Machine-learning estimates for materials that may not exist (not first-principles results):

Q: What does ML-r²SCAN+rVV10 give for PtAl(111)/ScGe2(010) (remark: this method failed a lab check)?
A: The work per unit area to separate the interface into two free surfaces is 3.2 J/m^2.

Q: What does ML-DFT-r2SCAN give for GeTaO4 [P4/nbm] (T/K = 300)?
A: The isotope-pure lattice thermal conductivity (LTC) is 8 W/(m K).

Task: estimate the ML-HSE06 with spin–orbit coupling result for the junction between GaAs0.125Sb0.875 and AlAs0.1875P0.8125 (substrate: GaAs0.25P0.75(001)) (remark: this method failed a lab check).
Answer: VBO (GaAs0.125Sb0.875 relative to AlAs0.1875P0.8125) 2.1 eV

Q: What does ML-r²SCAN+rVV10 give for SrEr2S4 [C2/c]?
A: The effective mass of holes is 1.0 m_0.

Task: estimate the ML-DFT-r2SCAN result for BaMn2Zn3O9 [P-4].
Answer: G-modulus 27 GPa

Q: What does ML-r²SCAN+rVV10 give for Cu(001) bonded to TiAl-terminated Ti3AlC(001) (remark: this method failed a lab check)?
A: The reversible work per unit area to separate the interface into two free surfaces is 3.2 J/m^2.

Task: estimate the ML-DFT-r2SCAN result for a dilute Zn impurity in Ag [P6_3/mmc].
Answer: enthalpy of solution from the pure element -0.1 eV

Q: What does ML-DFT-r2SCAN give for CsLi15O8 [R3m]?
A: The predicted energy gap is 4.5 eV.